All results below come from a machine-learned surrogate that estimates what the named method would give; none is a calculation or measurement. Some random noise has been added.

Method: ML-predicted HSE06; property: pairing energy (isolated neutral defects minus neutral pair, positive if bound); structure: the nearest-neighbour configuration of substitutional Sb on the O site and a single C atom replacing Ga in Ga2O3; value: 2.0 eV.
The value we adopt for the ML-predicted HSE06 pairing energy (isolated neutral defects minus neutral pair, positive if bound) of the 1NN complex of the Sb_F substitutional defect with interstitial W in CaF2 is about 4.4 eV.
The ML-predicted HSE06 number for the defect binding energy (pair and separate parts all uncharged, positive means bound) of the nearest-neighbour configuration of one Li atom in place of a host Al atom and an extra Pd atom between lattice sites in AlN is about 6.16 eV.
If ML-predicted HSE06 is used for the first-neighbour pair formed by an interstitial Ti atom and a single Ru atom replacing Al in LaAlO3, the resulting binding energy (separated minus paired, all defects neutral) is 5.0 eV.
Within ML-predicted HSE06, the defect-pair binding energy (all species neutral, positive for attraction) for As at a site normally held by O and the As_O substitutional defect on neighbouring sites in SrTiO3 (I4/mcm) comes to about 2.36 eV.
Note that the ML-predicted HSE06 pair binding energy (energy of the isolated neutral defects minus that of the neutral pair) for the nearest-neighbour pair of one Ta atom in place of a host Si atom and Co at an interstitial site in orthorhombic Si2N2O is 2.0 eV.
For α-Al2O3 with one vanadium atom in place of a host Al atom sitting right next to Pt at an interstitial site, we find the ML-predicted HSE06 association energy (energy released on pairing, with all species neutral) to be 2.4 eV.
For interstitial N and one vanadium atom in an interstitial position in adjacent positions in the SiO2 (P3221) lattice, the ML-predicted HSE06 pair binding energy (energy of the isolated neutral defects minus that of the neutral pair) is 6.3 eV.
As for a defect pair in monolayer MoTe2 with an adsorbed Pt atom next to the Ru adatom (remark: all defects neutral), the defect-pair binding energy with ML-predicted HSE06 comes out at 1.5 eV.
Note that the ML-predicted HSE06 defect-pair binding energy (all species neutral, positive for attraction) for a pair of adjacent defects in tetragonal SrTiO3 comprising an interstitial Ru atom and Mn at a site normally held by Ti is 3.3 eV.
The ML-predicted HSE06 value of the pair dissociation energy (energy needed to split the neutral pair into isolated neutral defects) for zinc-blende GaSb with C on the Sb sublattice sitting right next to a vacant Sb site is about 0.49 eV.
